Compound, Space group, System, Functional, Remark, Result
LuIrO3, Pnma, (010) surface, ML-r2SCAN+U, -, surface energy per unit area 2.0 J/m^2
Zr2Bi3, No. 166, -, ML-hybrid DFT (HSE06), -, estimated VBM–CBM gap 0.0 eV
"Nb3Lu/a-HfO2 gate stack, with 4.5 O/nm² at the interface", -, -, ML-DFT (r2SCAN), a learned potential made the glass; this method failed a lab check, EWF 3.6 eV
"junction between Zn0.6875Cd0.3125Se and GaAs0.875Sb0.125, (110) orientation, at the in-plane lattice constant of Zn", -, -, ML-HSE06 + spin-orbit coupling, this method failed a lab check, CBM of GaAs0.875Sb0.125 relative to Zn0.6875Cd0.3125Se 0.1 eV
cubic Ir(100)/rhombohedral KHoS2(10-14) interface, -, -, ML-r2SCAN+rVV10 with HSE06 band edges, this method failed a lab check; 4f levels left out, n-SBH 1.0 eV
Ra3Ti2O7, No. 139, "radium vacancy hopping, ion charge: 2, path: the easiest", ML-HSE06 on a learned potential's paths, -, migration energy barrier 2.3 eV
Na4Be3O5, No. 15, at a temperature of 300 K, ML-DFT (r2SCAN), -, κ_L (isotopically pure) 2.7 W/m-K
1L-MoS2–a-Y0.9La0.1O1.5 interface, -, -, ML-r2SCAN with hybrid band edges, a learned potential made the glass; this method failed a lab check, electron tunneling barrier 3.5 eV
crystalline W3Ru/a-HfSiO4 gate stack, -, -, ML-DFT (r2SCAN), a learned potential made the glass, rigid work of separation 1.8 J/m^2
tetragonal Mn2Au(001)/trigonal CaCd2P2(0001) interface, -, -, ML-r2SCAN+rVV10 with HSE06 band edges, this method failed a lab check, n-SBH 0.8 eV
fcc Al(100)/cubic Lu2O3(100) interface, -, -, ML-r2SCAN+rVV10 with HSE06 band edges, this method failed a lab check, n-SBH 1.6 eV
dicalcium lead tetraoxide, No. 189, (10-10) facet, ML-DFT (r2SCAN), -, ionization potential (IP) 6.1 eV